Learned estimates of DFT results (not calculations).

crystal, symmetry, system, functional, remark, result
ordered Si₀.₅Ge₀.₅ (010) surface, Pnnm, -, ML-r2SCAN meta-GGA, -, ionization potential 4.90 eV
Al₂Ge₂O₇, P4₃2₁2, -, ML-r2SCAN meta-GGA, -, hole mass 8.1 m_e
Cu6NbVTe8, P-42m, Ni on V's site, ML-HSE06 hybrid DFT, further charges may be stable, transition level above valence band (0/-1) 0.40 eV
stack of two Ti₂CdS₄ monolayers, -, -, ML-r²SCAN+rVV10, this method failed a lab check, work of separation 0.402 J/m²